All results below come from a machine-learned surrogate that estimates what the named method would give; none is a calculation or measurement. Some random noise has been added.

What does surrogate HSE06 give for the complex binding energy (sum of the two neutral formation energies minus that of the neutral pair) of a vacancy left by a missing Ge atom adjacent to Pt substituting for Si in SiGe, ordered as zinc blende (the real alloy is random)? 2.5 eV.
This section concerns interstitial Nb immediately neighbouring interstitial Fe in SiGe, ordered as zinc blende (the real alloy is random) (remark: all defects neutral), whose defect-defect binding energy in surrogate HSE06 is 0.88 eV.
We report the surrogate HSE06 binding energy (neutral pair relative to its separate neutral parts, positive if bound) for a defect pair in SiGe with Cu substituting for Ge next to the Zn-on-Ge substitution as 0.85 eV.
For a defect pair in Ge with Zn occupying one Ge site next to a single Bi atom replacing Ge, we find the surrogate HSE06 neutral-state binding energy to be 1.69 eV.
For a vacancy decorated with two Zn and one As on adjacent substitutional sites in Ge, the surrogate HSE06 total complex binding energy (summed formation energies of the neutral constituents minus that of the neutral cluster) is about 3.5 eV.
In surrogate HSE06, the vacancy-dopant cluster binding energy (amount by which the neutral cluster lies below all its isolated neutral parts) associated with a dopant-vacancy complex of composition Te2GeV in Si (Fd-3m) is about 6.28 eV.
System: the vanadium interstitial as a nearest neighbour of interstitial vanadium in SiGe, ordered as zinc blende (the real alloy is random); functional: surrogate HSE06; binding energy (neutral pair relative to its separate neutral parts, positive if bound): 1.1 eV.
The surrogate HSE06 value of the total neutral-cluster binding energy for a vacancy with three C and one Te on neighbouring lattice sites in Si is 4.8 eV.
For the pair binding strength (energy by which the neutral pair lies below its separate neutral constituents) of the nearest-neighbour pair of an interstitial W atom and substitutional Re in Ge (Fd-3m), surrogate HSE06 yields about 2.63 eV.
Q: What is the surrogate HSE06 attachment energy (one extra neutral interstitial joining a neutral cluster, positive if bound) for the complex formed when an interstitial Fe atom joins the vacancy-dopant cluster Sb4V in silicon? A: 1.31 eV.
This section concerns Li on the Ge sublattice directly beside the Ru_i defect in germanium, whose neutral complex binding energy in surrogate HSE06 is 2.7 eV.
The surrogate HSE06 pair dissociation energy (energy needed to split the neutral pair into isolated neutral defects) for the 1NN complex of vanadium on the Si sublattice with an extra W atom between lattice sites in Si is about 1.7 eV.
For the defect-pair binding energy (all species neutral, positive for attraction) of substitutional Cr next to the Na_i defect in Si, surrogate HSE06 yields 1.8 eV.
Surrogate HSE06 puts the attachment energy (one extra neutral interstitial joining a neutral cluster, positive if bound) for germanium containing interstitial Li attached to a monovacancy with three S substituted in its first shell at 2.1 eV.
The predicted complex binding energy (sum of the two neutral formation energies minus that of the neutral pair) for the nearest-neighbour pair of a single Sc interstitial and one Mo atom in place of a host Si atom in Si (Fd-3m), using surrogate HSE06, is about 1.63 eV.
We report the surrogate HSE06 binding energy (separated minus paired, all defects neutral) for one Re atom in place of a host Ge atom paired with a substitutional Cu atom at nearest-neighbour distance in germanium as about 0.2 eV.
Result for silicon containing W on a host lattice site and an extra Pt atom between lattice sites as nearest neighbours, surrogate HSE06 level, defect binding energy (pair and separate parts all uncharged, positive means bound): about 1.50 eV.
Modelling the nearest-neighbour pair of a single S atom replacing Ge and Se at a site normally held by Si in SiGe, ordered as zinc blende (the real alloy is random) with surrogate HSE06, one finds that the neutral complex binding energy is about 1.9 eV.
